Estimates, from a fitted model

KAl$_2$AsO$_6$ | ML-estimated bulk modulus | 83 GPa